Estimated by a model fitted to DFT

compound & functional & remark & result \\
\hline
AgI (111)A covered by Ca$_2$Ge (001) & estimated r²SCAN+rVV10 & - & work of separation per unit area 1.3 J/m2 \\
SiS$_2$ (010) covered by HoTe (100) & estimated r²SCAN+rVV10 & this method failed a lab check: work of separation & work of separation per unit area 0.4 J/m2 \\
SiSe$_2$ (010) covered by ScGe (010) & estimated r²SCAN+rVV10 & this method failed a lab check: work of separation & work of separation per unit area 0.6 J/m2 \\
MnTiO$_3$ (01$\bar{1}$2) covered by Mg (0001) & estimated r²SCAN+rVV10 & this method failed a lab check: work of separation & work of separation per unit area 1.2 J/m2 \\
Mo$_2$B (101) covered by Au (001) & estimated r²SCAN+rVV10 & this method has passed no lab check, and failed one on pairs that react & interface separation energy 3.4 J/m2 \\
Ni$_2$B (211) covered by Ru (0001) & estimated r²SCAN+rVV10 & - & work of separation per unit area 4.9 J/m2 \\
cubic ZnS (111)A covered by KErTe$_2$ (0001) & estimated r²SCAN+rVV10 & - & work of separation per unit area 0.3 J/m2 \\
HfGeO$_4$ (112) covered by Be (0001) & estimated r²SCAN+rVV10 & this method failed a lab check: a work of adhesion's change between two substrates & interface separation energy 1.8 J/m2 \\
Fm-3m KI(110) on I-43d Th3Sb4(110) & estimated r²SCAN+rVV10 & - & work of separation per unit area 0.5 J/m2 \\
Nb$_3$B$_2$ (111) covered by YGe (111) & estimated r²SCAN+rVV10 & - & work of separation per unit area 3.1 J/m2 \\
Fd-3m ScNi2(100) on P-3m1 SiTe2(0001) & estimated r²SCAN+rVV10 & - & work of separation per unit area 2.6 J/m2 \\
FeSi (100) covered by PbTe (100) & estimated r²SCAN+rVV10 & - & work of separation per unit area 1.7 J/m2 \\